Estimated by a model fitted to DFT

Cmcm CaAg(001) with a Pm-3m ThRh<sub>3</sub>(100) overlayer by ML-estimated r²SCAN+rVV10 => W<sub>sep</sub> 2.9 J/m^2
Al(111) on SrO-ended SrTiO3(001) (cubic perovskite structure) by ML-estimated r²SCAN+rVV10 (remark: this method failed a lab check: a work of adhesion's change between two substrates) => W<sub>sep</sub> 1.13 J/m^2
Fd-3m Ag<sub>2</sub>MoO<sub>4</sub>(110) with a Pm-3m Ca<sub>3</sub>PN(110) overlayer by ML-estimated r²SCAN+rVV10 => W<sub>sep</sub> 2.22 J/m^2
Pnma BeAl2O4(100) on P-3m1 SrMg2N2(10-11) by ML-estimated r²SCAN+rVV10 => W<sub>sep</sub> 2.3 J/m^2
P-3m1 SrMg<sub>2</sub>Bi<sub>2</sub>(10-11) with a P-3m1 CaMg<sub>2</sub>Bi<sub>2</sub>(10-11) overlayer by ML-estimated r²SCAN+rVV10 => W<sub>sep</sub> 0.98 J/m^2
Fm-3m TaC(100) with an I4/mcm Mo<sub>2</sub>B(101) overlayer by ML-estimated r²SCAN+rVV10 => W<sub>sep</sub> 3.45 J/m^2
P-42<sub>1</sub>m BaS<sub>3</sub>(100) with a Fm-3m Rh(111) overlayer by ML-estimated r²SCAN+rVV10 (remark: this method failed a lab check: work of separation) => W<sub>sep</sub> 2.36 J/m^2
Cmcm YGe(111) with a Pm-3m FeCo(110) overlayer by ML-estimated r²SCAN+rVV10 => W<sub>sep</sub> 2.72 J/m^2
P4<sub>2</sub>/nmc HfO<sub>2</sub>(001) with a Fm-3m ZrO<sub>2</sub>(111) overlayer by ML-estimated r²SCAN+rVV10 => W<sub>sep</sub> 1.42 J/m^2
P6<sub>3</sub>/m Sr<sub>3</sub>GaN<sub>3</sub>(0001) with a Fm-3m CoSi<sub>2</sub>(111) overlayer by ML-estimated r²SCAN+rVV10 (remark: this method failed a lab check: work of separation) => W<sub>sep</sub> 2.02 J/m^2
I4/mcm Hf<sub>2</sub>Ge(112) with a Pm-3m NbIr<sub>3</sub>(111) overlayer by ML-estimated r²SCAN+rVV10 => W<sub>sep</sub> 4.58 J/m^2
P6<sub>3</sub>/mmc Zr<sub>3</sub>Al<sub>3</sub>C<sub>5</sub>(0001) with a P6/mmm SrAg<sub>5</sub>(10-10) overlayer by ML-estimated r²SCAN+rVV10 => W<sub>sep</sub> 2.03 J/m^2
P63/mmc Tl(10-10) on Amm2 KNbO3(010) by ML-estimated r²SCAN+rVV10 (remark: this method failed a lab check: work of separation) => W<sub>sep</sub> 0.46 J/m^2
R3c Ag3AsS3(11-20) on Fd-3m Ge(100) by ML-estimated r²SCAN+rVV10 => W<sub>sep</sub> 1.14 J/m^2
Fm-3m TiN(100) with a Pm-3m YPt<sub>3</sub>(111) overlayer by ML-estimated r²SCAN+rVV10 => W<sub>sep</sub> 2.19 J/m^2
R-3 ZnTiO3(10-14) on P21/c NdCuS2(001) by ML-estimated r²SCAN+rVV10 => W<sub>sep</sub> 0.86 J/m^2